Machine-learning estimates for materials that may not exist (not calculations)

Crystal  Symmetry  Theory  Electronic permittivity
BaSnF4  Amm2  ML-r2SCAN  2.87
Cu2FeSiTe4  Pmn21  ML-r2SCAN and HSE06  9.8